Machine-learning estimates, not calculations

{"compound": "R-3c LaCuO3(01-12) on I4/mmm ZrH2(101)", "method": "ML-predicted r²SCAN+rVV10", "work per unit area to separate the interface into two free surfaces [J m⁻²]": 6.2}
{"compound": "Fm-3m AcH2(111) on Fd-3m LiGa(111)", "method": "ML-predicted r²SCAN+rVV10", "work per unit area to separate the interface into two free surfaces [J m⁻²]": 1.3}
{"compound": "film of NiAl(110) on CuInS2(101)", "method": "ML-predicted r²SCAN+rVV10", "remark": "this method failed a lab check: work of separation", "work per unit area to separate the interface into two free surfaces [J m⁻²]": 1.2}
{"compound": "β-NaFeO2-structured LiGaO2(010) covered by Pt3Sn(111)", "method": "ML-predicted r²SCAN+rVV10", "remark": "this method failed a lab check: a work of adhesion's change between two substrates", "reversible work per unit area to separate the interface into two free surfaces [J m⁻²]": 1.4}
{"compound": "film of YCu5(11-21) on MoP(10-11)", "method": "ML-predicted r²SCAN+rVV10", "work per unit area to separate the interface into two free surfaces [J m⁻²]": 3.4}
{"compound": "film of NbC(100) on BaGeF6(01-12)", "method": "ML-predicted r²SCAN+rVV10", "remark": "this method failed a lab check: work of separation", "work per unit area to separate the interface into two free surfaces [J m⁻²]": 0.8}
{"compound": "Pm-3m HfRu(100) on Fm-3m LaBi(100)", "method": "ML-predicted r²SCAN+rVV10", "work per unit area to separate the interface into two free surfaces [J m⁻²]": 3}
{"compound": "P63/mcm Zr5Si3(10-10) on Fd-3m LaRh2(110)", "method": "ML-predicted r²SCAN+rVV10", "work per unit area to separate the interface into two free surfaces [J m⁻²]": 4.6}
{"compound": "film of YSi(010) on Pt2Te3(0001)", "method": "ML-predicted r²SCAN+rVV10", "work per unit area to separate the interface into two free surfaces [J m⁻²]": 1.3}
{"compound": "film of TiAl(110) on BaZnOS(010)", "method": "ML-predicted r²SCAN+rVV10", "remark": "this method failed a lab check: work of separation", "work per unit area to separate the interface into two free surfaces [J m⁻²]": 0.9}
{"compound": "film of IrO2(100) on CsCuO(110)", "method": "ML-predicted r²SCAN+rVV10", "remark": "this method failed a lab check: work of separation", "work per unit area to separate the interface into two free surfaces [J m⁻²]": 1}
{"compound": "film of PdCoO2(0001) on SnF4(001)", "method": "ML-predicted r²SCAN+rVV10", "remark": "this method failed a lab check: work of separation", "work per unit area to separate the interface into two free surfaces [J m⁻²]": 1}
{"compound": "film of Pd3S(001) on WSi2(101)", "method": "ML-predicted r²SCAN+rVV10", "work per unit area to separate the interface into two free surfaces [J m⁻²]": 3.1}
{"compound": "film of Ir(110) on Cr5B3(101)", "method": "ML-predicted r²SCAN+rVV10", "work per unit area to separate the interface into two free surfaces [J m⁻²]": 5.8}
{"compound": "film of Sc2O2S(0001) on YSF(0001)", "method": "ML-predicted r²SCAN+rVV10", "work per unit area to separate the interface into two free surfaces [J m⁻²]": 0.8}
{"compound": "P-4m2 CdZnTe2(100) [zincblende (110)] on I-42d CuAlS2(110)", "method": "ML-predicted r²SCAN+rVV10", "work per unit area to separate the interface into two free surfaces [J m⁻²]": 0.3}
{"compound": "film of TaN(11-20) [P-62m] on ThRh3(100)", "method": "ML-predicted r²SCAN+rVV10", "work per unit area to separate the interface into two free surfaces [J m⁻²]": 3.4}
{"compound": "film of Cu6Sn5(001) on tetragonal ZrO2(001)", "method": "ML-predicted r²SCAN+rVV10", "remark": "this method failed a lab check: work of separation", "work per unit area to separate the interface into two free surfaces [J m⁻²]": 0.8}
{"compound": "Fm-3m Rh(100) on C2/m Sr2Ru3O10(100)", "method": "ML-predicted r²SCAN+rVV10", "work per unit area to separate the interface into two free surfaces [J m⁻²]": 2}
{"compound": "Pm-3m Ba3SnO(100) on P-3m1 Rb2PtC2(10-10)", "method": "ML-predicted r²SCAN+rVV10", "remark": "this method failed a lab check: work of separation", "work per unit area to separate the interface into two free surfaces [J m⁻²]": 0.6}
{"compound": "P4/mmm CoPt(001) on Pmmn Cu3Sn(100)", "method": "ML-predicted r²SCAN+rVV10", "work per unit area to separate the interface into two free surfaces [J m⁻²]": 3.5}
{"compound": "film of V3Sb(100) on VP(10-10)", "method": "ML-predicted r²SCAN+rVV10", "work per unit area to separate the interface into two free surfaces [J m⁻²]": 3.4}
{"compound": "film of RhSi(100) on Nb5Si3(110)", "method": "ML-predicted r²SCAN+rVV10", "work per unit area to separate the interface into two free surfaces [J m⁻²]": 3.7}
{"compound": "film of Er(0001) on BiI3(0001)", "method": "ML-predicted r²SCAN+rVV10", "remark": "this method failed a lab check: work of separation", "work per unit area to separate the interface into two free surfaces [J m⁻²]": 1.7}